Rough figures, taken from calculations and perturbed at random

Calculations on Al on Zr's site next to Ga on Hf's site in HfZrO4 (Pc) (an ordered alloy) with approximate DFT-HSE06 (remark: the host may rearrange around Al_Zr–Ga_Hf(0)) yield a binding energy (positive = bound) for Al_Zr^0 + Ga_Hf^0 ⇌ (Al_Zr–Ga_Hf)^0 of 1.1 eV.
With approximate DFT-HSE06, we obtain for a nearest-neighbor N_Se–Mo_W pair in 2H-WSe2 a binding energy (positive = bound) for Mo_W^0 + N_Se^- ⇌ (Mo_W–N_Se)^- of -0.08 eV.
With approximate DFT-HSE06, we obtain for a nearest-neighbor H_i–V_Sb pair in zincblende GaSb (remark: v_Sb–H_i(-1) can rearrange into a lower defect; v_Sb–H_i(-3) can rearrange into a lower defect; v_Sb–H_i can rearrange into a lower defect; at or just beyond a band edge in HSE06) an ε(−/3−) − Ev of 0.09 eV.
Calculations on a nearest-neighbor Si_Hf–Al_Hf pair in HfO2 (Pca21, #29) with approximate DFT-HSE06 yield a binding energy (positive = bound) for neutral defects of 0.72 eV.
With approximate DFT-HSE06, we obtain for a nearest-neighbor H_i–V_O pair in monoclinic ZrO2 (P21/c, #14) a binding energy (positive = bound) for Fermi level at the host's own trapped hole's level of -0.41 eV.
Calculations on As migration by the interstitial mechanism in GaN (P63mc) (wurtzite, charge +3) with approximate DFT-r2SCAN yield a 2D migration barrier in the (0 0 1) plane of 1.43 eV.
With approximate DFT-r2SCAN, we obtain for migration of the He interstitial in 3C-SiC (q = 0) a 3D migration barrier of 1.68 eV.
With approximate DFT-HSE06, we obtain for a nearest-neighbor Ta_Mo–Se_S pair in 2H-MoS2 a binding energy (positive = bound) for EF at the VBM of -0.1 eV.
Calculations on migration of the Ge interstitial in rocksalt MgO (q = 0) with approximate DFT-HSE06 yield a 2D migration barrier in the (1 1 1) plane of 0.45 eV.
With approximate DFT-HSE06, we obtain for a nearest-neighbor Mg_B–Mg_B pair in h-BN (P63/mmc, #194) (remark: Mg_B–Mg_B(+2) can rearrange into a lower defect; the host may rearrange around Mg_B–Mg_B(+2); Mg_B–Mg_B can rearrange into a lower defect) a binding energy (positive = bound) for Mg_B^+ + Mg_B^+ ⇌ (Mg_B–Mg_B)^2+ of 2.25 eV.
With approximate DFT-HSE06, we obtain for a nearest-neighbor O_i–O_i pair in alpha-Al2O3 an ε(2+/+) − Ev of 1.02 eV.
With approximate DFT-HSE06, we obtain for a nearest-neighbor B_Al–B_Al pair in wurtzite AlN (P63mc, #186) (remark: some electrons of B_Al–B_Al(-2) may be the host's own) a binding energy (positive = bound) for B_Al^0 + B_Al^0 + 2 e⁻ ⇌ (B_Al–B_Al)^2- of 1.02 eV.
With approximate DFT-r2SCAN, we obtain for As migration by the interstitial mechanism in Cu2O (Pn-3m) (cuprite, charge +1) (remark: The lowest form's or the saddle's largest moves, in the smaller cell and then in HSE06, add up to over 0.8 Å, so HSE06's value is less sure) a 3D migration barrier of 1.13 eV.
Calculations on migration of the B interstitial in fluorite-type CaF2 (q = -1, unpaired electrons: 2) with approximate DFT-r2SCAN yield a 3D migration barrier of 1.4 eV.
With approximate DFT-HSE06, we obtain for B on Si's site next to P on Si's site in Si2N2O (Cmc21) a binding energy (positive = bound) for B_Si^- + P_Si^- ⇌ (B_Si–P_Si)^2- of 0 eV.
With approximate DFT-HSE06, we obtain for a nearest-neighbor O_i–F_i pair in zincblende Si0.5Ge0.5 (ordered alloy structure) (remark: F_i can rearrange into a lower defect) a binding energy (positive = bound) for neutral defects of 0.64 eV.
Calculations on diffusion of Si-site C via Si vacancies in diamond-cubic Si (q = -1, unpaired electrons: 1) with approximate DFT-HSE06 yield a 3D migration barrier of 2.8 eV.
Calculations on Ga on Si's site next to Mg on Si's site in α-quartz SiO2 (P3221) with approximate DFT-HSE06 (remark: the host may rearrange around Mg_Si(0)) yield a binding energy (positive = bound) for Ga_Si^0 + Mg_Si^0 ⇌ (Ga_Si–Mg_Si)^0 of 2.16 eV.
Calculations on N on O's site next to a vacancy of Zn in InGaZnO4 (P2/m) (an ordered alloy) with approximate DFT-HSE06 (remark: N_O–v_Zn(-3) can rearrange into a lower defect; N_O–v_Zn can rearrange into a lower defect; at or just beyond a band edge in HSE06) yield an ε(2−/3−) − Ev of 3.17 eV.
With approximate DFT-r2SCAN, we obtain for Zr migration by the vacancy mechanism in Cu (Fm-3m) (fcc, on Cu's site, paired with a vacancy of Cu) a 3D migration barrier of 0.89 eV.
With approximate DFT-r2SCAN, we obtain for C migration by the interstitial mechanism in Y3Al5O12 (Ia-3d) (garnet, charge -2) a 3D migration barrier of 1.37 eV.
With approximate DFT-HSE06, we obtain for a nearest-neighbor V_La–Si_Al pair in rhombohedral AlLaO3 (R-3c, #167) an ε(−/2−) − Ev of 0.67 eV.
Calculations on a nearest-neighbor Si_Ga–Si_Ga pair in zincblende GaAs (F-43m, #216) with approximate DFT-HSE06 yield a binding energy (positive = bound) for neutral defects of -0.9 eV.
Calculations on migration of the Ta interstitial in zircon-type ZrSiO4 (q = +5) with approximate DFT-r2SCAN yield a [0 0 1] migration barrier of 1.79 eV.